# Learned estimates of DFT results for possibly hypothetical materials (not first-principles results)

1. interface of In0.1875Al0.8125As0.0625Sb0.9375 with In0.75Al0.25As, strained to InP (110): ML-HSE06 + spin-orbit coupling (remark: this method failed a lab check) barrier height for holes going from In0.1875Al0.8125As0.0625Sb0.9375 to In0.75Al0.25As 0.66 eV
2. interface of GaAs with In0.125Ga0.875As0.75P0.25, strained to In0.6875Al0.3125P (001): ML-HSE06 + spin-orbit coupling (remark: this method failed a lab check) barrier height for holes going from GaAs to In0.125Ga0.875As0.75P0.25 0.09 eV
3. interface of In0.25Al0.75N with In0.25Ga0.75N, strained to InN (0001): ML-HSE06 + spin-orbit coupling (remark: this method failed a lab check) barrier height for holes going from In0.25Al0.75N to In0.25Ga0.75N -0.29 eV
4. interface of GaAs0.5Sb0.5 with In0.8125Ga0.1875As0.625P0.375, strained to InP (001): ML-HSE06 + spin-orbit coupling (remark: this method failed a lab check) barrier height for holes going from GaAs0.5Sb0.5 to In0.8125Ga0.1875As0.625P0.375 0.48 eV
5. interface of Ge with Zn0.4375Mg0.5625S0.4375Se0.5625, strained to InP (001): ML-HSE06 + spin-orbit coupling (remark: this method failed a lab check) barrier height for holes going from Ge to Zn0.4375Mg0.5625S0.4375Se0.5625 2.11 eV
6. interface of In0.6875Al0.3125As0.75P0.25 with InP, strained to In0.375Al0.625As (001): ML-HSE06 + spin-orbit coupling (remark: this method failed a lab check) barrier height for holes going from In0.6875Al0.3125As0.75P0.25 to InP 0.23 eV
7. Si0.0625Ge0.9375/Si on Ge(110): ML-HSE06 + spin-orbit coupling (remark: this method failed a lab check) barrier height for holes going from Si0.0625Ge0.9375 to Si 0.53 eV
8. interface of In0.375Ga0.625As0.375Sb0.625 with Zn0.1875Cd0.8125Se0.75Te0.25, strained to InAs (001): ML-HSE06 + spin-orbit coupling (remark: this method failed a lab check) barrier height for holes going from In0.375Ga0.625As0.375Sb0.625 to Zn0.1875Cd0.8125Se0.75Te0.25 0.96 eV